Ti$_{4}$CrTe$_{8}$ (space group No. 18) | ML-DFT (r2SCAN) | plasma frequency 1.50 eV
ScAg$_{2}$In (space group No. 194) | ML-DFT (r2SCAN) | plasma frequency 4.20 eV
Ru$_{2}$PdZn$_{9}$ (space group No. 123) | ML-DFT (r2SCAN) | plasma frequency 4.36 eV
Ag$_{2}$PdCu (space group No. 216) | ML-DFT (r2SCAN) | plasma frequency 7.19 eV
CaScN4 (space group C2) | ML-DFT (r2SCAN) | plasma frequency 3.49 eV
ScMn$_{3}$Al$_{3}$Ge$_{10}$ (space group No. 229) | ML-DFT (r2SCAN) | plasma frequency 2.51 eV
Sr12Al2ZnCo3 (space group I222) | ML-DFT (r2SCAN) | plasma frequency 1.44 eV
Ba2RhPd3Cu4 (space group P-4m2) | ML-DFT (r2SCAN) | plasma frequency 2.96 eV
Ir$_{3}$As$_{2}$ (space group No. 12) | ML-DFT (r2SCAN) | plasma frequency 3.67 eV
Ba$_{2}$Zn$_{4}$In$_{3}$Ge (space group No. 115) | ML-DFT (r2SCAN) | plasma frequency 4.54 eV
Lu$_{5}$GeS$_{5}$ (space group No. 12) | ML-DFT (r2SCAN) | plasma frequency 3.15 eV
Sr$_{8}$PdGa$_{2}$ (space group No. 12) | ML-DFT (r2SCAN) | plasma frequency 1.67 eV
BaMgCuZn (space group No. 160) | ML-DFT (r2SCAN) | plasma frequency 4.49 eV
PtBe$_{4}$Sn (space group No. 187) | ML-DFT (r2SCAN) | plasma energy in r2SCAN 4.76 eV
Ce2Sc6Nb3Ni6C10 (space group P-3m1) | ML-DFT (r2SCAN) | plasma frequency 1.85 eV
Hf$_{2}$Ta$_{4}$Co$_{3}$Rh$_{3}$ (space group No. 25) | ML-DFT (r2SCAN) | plasma frequency 2.58 eV
Ca$_{3}$Co$_{4}$Si$_{4}$ (space group No. 217) | ML-DFT (r2SCAN) | plasma frequency 2.06 eV
NbVMoRu (space group P4mm) | ML-DFT (r2SCAN) | plasma frequency 4.26 eV
U$_{7}$BePt$_{8}$ (space group No. 60) | ML-DFT (r2SCAN) | plasma frequency 1.67 eV
InCa$_{4}$Bi$_{5}$ (space group No. 71) | ML-r²SCAN+rVV10 | plasma frequency 4.44 eV
BaSr3Ru (space group Pmma) | ML-DFT (r2SCAN) | plasma frequency 1.81 eV
NiOs10Pt (space group P3m1) | ML-DFT (r2SCAN) | plasma frequency 5.56 eV
ordered RhSn$_{0.25}$Ge$_{0.75}$ (space group No. 6) | ML-DFT (r2SCAN) | plasma frequency 4.10 eV
Y$_{4}$Ni$_{2}$Ga$_{5}$ (space group No. 10) | ML-DFT (r2SCAN) | plasma frequency 4.01 eV
YSn3Se6 (space group P21/m) | ML-r²SCAN+rVV10 | plasma frequency 1.43 eV
In$_{10}$Ir$_{3}$Ru (space group No. 15) | ML-DFT (r2SCAN) | plasma frequency 2.63 eV
Y$_{3}$HfAg$_{4}$PdPb (space group No. 123) | ML-DFT (r2SCAN) | plasma frequency 3.53 eV
Y$_{3}$In (space group No. 221) | ML-DFT (r2SCAN) | plasma frequency 2.84 eV
La$_{2}$ZnAuGa (space group No. 11) | ML-DFT (r2SCAN) | plasma frequency 2.58 eV
ScPd$_{3}$Pt (space group No. 12) | ML-DFT (r2SCAN) | plasma frequency 3.73 eV
Sr$_{2}$Ca$_{2}$V$_{3}$AlO$_{9}$ (space group No. 46) | ML-DFT (r2SCAN) | plasma frequency 1.25 eV
ordered In$_{0.5}$Al$_{0.5}$Te (space group No. 140) | ML-r²SCAN+rVV10, from the Fermi surface | mean plasma frequency 0.72 eV